interface of GaAsSb (93.75% Sb) with InAlAs (81.25% In) on InAs(001)
functional: ML-HSE06+SOC
remark: this method failed a lab check
valence-band edge of the first layer above that of the second layer: 0.62 eV

I4/mcm CuAl2(101) on Pm-3m Ca3PN(100)
functional: ML-r2SCAN+rVV10 with HSE06 band edges
remark: this method failed a lab check
Schottky barrier height for electrons: 0.99 eV

YScAg2Te4 (P-3m1)
functional: ML-r2SCAN meta-GGA
total (electronic + ionic) dielectric constant: 19.7

CoBeP (Pnma), (210) surface
functional: ML-r2SCAN meta-GGA
surface energy: 0.94 J/m²